Machine-learning estimates, not calculations

Formula; Space group; System; Theory; Result
BeO; -; Cl_O-V_O pair [+3], wurtzite; ML-estimated HSE06; migration energy 2.73 eV
zinc-blende BAs; -; +2 state of Ru_i; surrogate r2SCAN; activation energy for migration 2.5 eV
ZnSe; F-43m; P_i(-1), zinc-blende; estimated r2SCAN; hopping barrier for long-range diffusion 0.83 eV
ZrSiO4; I41/amd; migration of interstitial Fe, zircon-type, charge +1; ML-estimated r2SCAN; activation energy for migration 0.44 eV
SnO; -; Cr interstitial, q = +3, tetragonal; surrogate HSE06; long-range migration barrier 1.03 eV
Cu2O; Pn-3m; Co atom at an interstitial site [+1], cuprite; ML-predicted r2SCAN; rate-limiting migration barrier 0.66 eV
ZnTe; F-43m; interstitial N diffusion, zinc-blende, charge +1; ML-r2SCAN; migration barrier 0.76 eV
SiGe; -; diffusing Y interstitials with charge +1, ordered zinc-blende; estimated r2SCAN; migration energy 1.7 eV
rhombohedral LaAlO3; -; N interstitial [+5]; ML-r2SCAN; energy barrier for diffusion (excluding formation) 2.21 eV
GeO2; P3121; C migration by the interstitial mechanism, α-quartz, charge 0; estimated HSE06; kinetic barrier to long-range diffusion 2.28 eV
GaN; -; Ni(Ga) diffusing via V(Ga) in charge state -4, wurtzite; ML-estimated r2SCAN; kinetic barrier to long-range diffusion 2.02 eV
zinc-blende GaSb; -; Cu_Ga + V_Ga complex in the +1 charge state; surrogate r2SCAN; long-range migration barrier 1.42 eV
monoclinic ZrO2; -; Cd atom at an interstitial site with charge 0; ML-predicted HSE06; kinetic barrier to long-range diffusion 2.07 eV
HfSiO4; -; interstitial Ge atoms carrying total charge +2, zircon-type; ML-r2SCAN; migration barrier 1.01 eV
monoclinic HfO2; -; P_O–V_O pair, q = -1; estimated r2SCAN; migration barrier 3.1 eV
SiC; P63mc; interstitial Mg diffusion, 4H, charge +2; estimated HSE06; migration barrier 2.43 eV